Estimates from a network trained on simulations for possibly hypothetical materials:

formula; symmetry; functional; predicted band gap [eV]
HgCs2AsI6; Fm-3m; ML-HSE; 0.00
K2CaSiO4; I-42m; ML-DD-r²SCANH; 7.73
InMnCeCl6; P42nm; ML-HSE; 3.74
Os3BeTiZr3; P-421m; ML-HSE; 0.00
V2NbNa12O12; P2/c; ML-HSE; 2.17
Ge2O3Se; C2; ML-HSE; 3.59
SrB6O4N4; C2/c; ML-HSE; 5.93
hafnium germanate (HfGeO4); P21/c; ML-HSE; 5.00
MgYLiF6; P312; ML-HSE; 9.89
Sc2Fr6Sb2H3Br3O11; P21/m; ML-HSE; 4.20
MnAlTiO5; Cmc21; ML-HSE; 2.97
GaInLiGeAs; R3m; ML-HSE; 0.39
AlCd2AgSe4; I-42m; ML-evGW0; 2.22
GaCdAgTe3; Cm; ML-HSE06+D3; 0.81
(C6H4O2)(C6I2F4); P-1; ML-HSE; 3.26
AcBaH5; Pna21; ML-HSE; 2.94